At the ML-DFT (r2SCAN) level, the Pd_Au–Au_Pd double antisite in tetragonal AuPd11Ga2Mg6 (#139) (charge: 0) shows an energy cost of swapping two nearby atoms of 0.2 eV.
According to ML-r2SCAN+U and HSE06, tetragonal FeSr3O4F (#140) has a high-frequency relative permittivity of 3.5.
According to ML-HSE06 with spin–orbit coupling, the GaAsSb (Sb content 87.5%)/In0.1875Al0.25Ga0.5625As0.25Sb0.75 interface (substrate: ZnTe(001)) (remark: this method failed a lab check) has a conduction-band offset (second layer minus the first layer) of 0.1 eV.
According to ML-r2SCAN+rVV10, W (110) on Li-terminated LiAlO2 (101) (γ-LiAlO2 type) (remark: this method failed a lab check) has a work of separation (WoS) of 1.1 J m-2.